Machine-learning estimates, not calculations

- P6/mmm YSi2(11-20) on Fm-3m Pt(100): ML-predicted r2SCAN+rVV10 work of separation 4.3 J/m²
- Pd<sub>3</sub>Te<sub>2</sub> (110) grown on Ge (111): ML-predicted r2SCAN+rVV10 (remark: this method failed a lab check: work of separation) work of separation 1.8 J/m²
- Fm-3m NdSb(100) on Pm-3n V3Sb(100): ML-predicted r2SCAN+rVV10 work of separation 1.9 J/m²
- AuSn<sub>4</sub> (010) grown on Cu (111): ML-predicted r2SCAN+rVV10 work of separation 1.9 J/m²
- cubic TaN (100) grown on Sb (01-15): ML-predicted r2SCAN+rVV10 work of separation 1.2 J/m²
- Nb<sub>3</sub>Si (100) grown on LaZn (100): ML-predicted r2SCAN+rVV10 work of separation 3.2 J/m²
- Ni<sub>3</sub>B (010) grown on BaI<sub>2</sub> (100): ML-predicted r2SCAN+rVV10 (remark: this method failed a lab check: work of separation) work of separation 1 J/m²
- orthorhombic BaTiO₃ (100)/LiCoO₂ (101̄4) interface: ML-predicted r2SCAN+rVV10 work of separation 2.6 J/m²
- P63/mmc Co(0001) on I-42d ZnGeP2(110): ML-predicted r2SCAN+rVV10 (remark: this method failed a lab check: work of separation) work of separation 2.7 J/m²